1. amorphous Be0.7Mg0.3O1 on 4H-SiC: ML-r2SCAN with hybrid band edges (remark: a learned potential made the glass; this method failed a lab check) electron barrier height 1.32 eV
2. Hf$_{0.9}$Ca$_{0.1}$O$_{1.9}$ in contact with GaN: ML-r2SCAN with hybrid band edges (remark: a learned potential made the glass; this method failed a lab check) electron barrier height 1.93 eV
3. Al$_{0.5}$Sr$_{0.5}$O$_{0.91}$N$_{0.23}$ in contact with 4H-SiC: ML-r2SCAN with hybrid band edges (remark: a learned potential made the glass; this method failed a lab check) electron barrier height 0.20 eV
4. Al$_{0.7}$Si$_{0.3}$O$_{1.65}$ in contact with Si$_{3}$Ge: ML-r2SCAN with hybrid band edges (remark: a learned potential made the glass; this method failed a lab check) electron barrier height 2.24 eV
5. amorphous Ti0.6Zn0.4O1.6 on SiGe: ML-r2SCAN with hybrid band edges (remark: a learned potential made the glass; this method failed a lab check) electron barrier height 0.84 eV
6. amorphous Al0.9Pr0.1O1.5 on InGaAs2: ML-r2SCAN with hybrid band edges (remark: a learned potential made the glass; this method failed a lab check; 4f levels left out) electron barrier height 3.08 eV
7. Hf$_{0.8}$Ho$_{0.2}$O$_{1.9}$ in contact with 4H-SiC: ML-r2SCAN with hybrid band edges (remark: a learned potential made the glass; this method failed a lab check; 4f levels left out) electron barrier height 0.74 eV
8. Hf$_{0.8}$Sc$_{0.2}$O$_{1.9}$ in contact with In$_{2}$AsP: ML-r2SCAN with hybrid band edges (remark: a learned potential made the glass; this method failed a lab check) electron barrier height 3.03 eV
9. amorphous Y0.7Hf0.3O1.65 on monolayer WS2: ML-r2SCAN with hybrid band edges (remark: a learned potential made the glass; this method failed a lab check) electron barrier height 2.98 eV
10. Si$_{0.7}$Ga$_{0.3}$Se$_{1.85}$ in contact with MoS$_{2}$ monolayer: ML-r2SCAN with hybrid band edges (remark: a learned potential made the glass; this method failed a lab check) electron barrier height 1.48 eV
11. amorphous Zr0.8Sc0.2O1.9 on InSb: ML-r2SCAN with hybrid band edges (remark: a learned potential made the glass; this method failed a lab check) electron barrier height 2.79 eV
12. amorphous Sc0.8Tb0.2O1.4 on InP: ML-r2SCAN with hybrid band edges (remark: a learned potential made the glass; this method failed a lab check; 4f levels left out) electron barrier height 2.51 eV
13. Sc$_{0.8}$Si$_{0.2}$O$_{1.16}$N$_{0.29}$ in contact with SiGe$_{3}$: ML-r2SCAN with hybrid band edges (remark: a learned potential made the glass; this method failed a lab check) electron barrier height 2.22 eV
14. Sm$_{0.6}$P$_{0.4}$O$_{1.16}$N$_{0.5}$ in contact with 4H-SiC: ML-r2SCAN with hybrid band edges (remark: a learned potential made the glass; this method failed a lab check; 4f levels left out) electron barrier height 1.35 eV
15. Ti$_{0.6}$Pr$_{0.4}$O$_{1.8}$ in contact with Si: ML-r2SCAN with hybrid band edges (remark: a learned potential made the glass; this method failed a lab check; 4f levels left out) electron barrier height 0.84 eV
16. amorphous Si0.8Mg0.2O1.8 on monolayer WSe2: ML-r2SCAN with hybrid band edges (remark: a learned potential made the glass; this method failed a lab check) electron barrier height 2.08 eV
17. Zr$_{0.4}$Ti$_{0.6}$O$_{2}$ in contact with 4H-SiC: ML-r2SCAN with hybrid band edges (remark: a learned potential made the glass; this method failed a lab check) electron barrier height -0.26 eV
18. amorphous Si0.8Hf0.2O1.45N0.36 on GaAs: ML-r2SCAN with hybrid band edges (remark: a learned potential made the glass; this method failed a lab check) electron barrier height 3.10 eV
19. amorphous Zr0.8Y0.2O1.9 on GaN: ML-r2SCAN with hybrid band edges (remark: a learned potential made the glass; this method failed a lab check) electron barrier height 1.37 eV
20. Mg$_{0.3}$Sr$_{0.7}$O in contact with 4H-SiC: ML-r2SCAN with hybrid band edges (remark: a learned potential made the glass; this method failed a lab check) electron barrier height -0.37 eV
21. Nd$_{2}$Hf$_{2}$O$_{7}$ in contact with SiGe$_{3}$: ML-r2SCAN with hybrid band edges (remark: a learned potential made the glass; this method failed a lab check; 4f levels left out) electron barrier height 2.47 eV
22. AlN$_{0.14}$O$_{1.29}$ in contact with 4H-SiC: ML-r2SCAN with hybrid band edges (remark: a learned potential made the glass; this method failed a lab check) electron barrier height 0.80 eV
23. Ta$_{0.6}$Zr$_{0.4}$O$_{2.3}$ in contact with Ge$_{7}$Sn: ML-r2SCAN with hybrid band edges (remark: a learned potential made the glass; this method failed a lab check) electron barrier height 2.20 eV
24. amorphous Ba0.8Ti0.2O1.2 on GaN: ML-r2SCAN with hybrid band edges (remark: a learned potential made the glass; this method failed a lab check) electron barrier height 1.22 eV
25. P$_{0.7}$Ti$_{0.3}$O$_{1.41}$N$_{0.16}$ in contact with GaN: ML-r2SCAN with hybrid band edges (remark: a learned potential made the glass; this method failed a lab check) electron barrier height 2.14 eV
26. B$_{0.9}$Y$_{0.1}$O$_{0.91}$N$_{0.39}$ in contact with GaSb: ML-r2SCAN with hybrid band edges (remark: a learned potential made the glass; this method failed a lab check) electron barrier height 3.56 eV
27. Ta$_{0.9}$Ge$_{0.1}$O$_{2.45}$ in contact with WSe$_{2}$ monolayer: ML-r2SCAN with hybrid band edges (remark: a learned potential made the glass; this method failed a lab check) electron barrier height 0.27 eV
28. Si$_{0.9}$Zn$_{0.1}$O$_{1.9}$ in contact with Si: ML-r2SCAN with hybrid band edges (remark: a learned potential made the glass; this method failed a lab check) electron barrier height 2.58 eV
29. ZrO$_{2}$ in contact with SiGe: ML-r2SCAN with hybrid band edges, after melting in r2SCAN (remark: this method failed a lab check) electron barrier height 1.47 eV
30. amorphous GeHfO4 on GaN: ML-r2SCAN with hybrid band edges (remark: a learned potential made the glass; this method failed a lab check) electron barrier height 1.58 eV
31. SiP$_{1.04}$O$_{0.44}$ in contact with 3C-SiC: ML-r2SCAN with hybrid band edges (remark: a learned potential made the glass; this method failed a lab check) electron barrier height 1.47 eV
32. Hf$_{0.3}$Si$_{0.7}$O$_{2}$ in contact with 4H-SiC: ML-r2SCAN with hybrid band edges (remark: a learned potential made the glass; this method failed a lab check) electron barrier height 2.24 eV